Within ML-r²SCAN+rVV10, HgAl2Br8 (space group Pc) is found to have a Poisson's ratio of 0.294. As₂CuSr₂ (space group C2/m) was studied in ML-r²SCAN+rVV10, where its absorptive part of the interband relative permittivity at 5 eV equals 6.98. Within ML-r²SCAN, O₂₅P₆Sn₅ (space group R-3) is found to have a cohesion energy calculated with SO coupling of 5.14 eV atom⁻¹. LaRhZn6 (space group P4/mmm) was studied in ML-r²SCAN, where its absorptive part of the interband relative permittivity at 0.5 eV equals 96.